# Neural-network predictions for possibly hypothetical materials (not first-principles results)

ML-r2SCAN+rVV10 run on glassy Zn–Ge–Sn–O (19.5 at.% Zn, 10.8 at.% Ge, 9.6 at.% Sn and 60.2 at.% O) (remark: a learned potential made the glass) finished: mass density ρm = 5.6 g cm⁻³
ML-r2SCAN run on RbSbH2 in C2/c, no. 15 finished: hole effective mass = 0.9 m_0
ML-PBEsol run on CuPb2 (10-12) in P6_3/mmc, no. 194 finished: surface formation energy = 0.5 J m-2
ML-r2SCAN run on BiSb3 in R3m, no. 160 finished: formation enthalpy = 0.0 eV per atom
ML-r2SCAN+U+rVV10 and HSE06 run on Ni(H2PO4)2·2H2O in P2_1/c, no. 14 finished: optical dielectric constant = 2.4
ML-r2SCAN+U and HSE06 run on CdSc2(P2O7)2 in P-1, no. 2 finished: total (electronic + ionic) dielectric constant = 9
an ML model of a dielectric-dependent hybrid + SOC run on K0.5Na0.5NbO3/K0.5Ag0.5Ta0.75Sb0.25O3 on KTa0.5Nb0.5O3(001) (remark: this method failed a lab check) finished: conduction-band edge of K0.5Ag0.5Ta0.75Sb0.25O3 above that of K0.5Na0.5NbO3 = 0.8 eV
ML-r2SCAN+rVV10 run on Os(0001)–single-layer ZrS3 interface finished: unrelaxed separation energy per unit area = 2.8 J m-2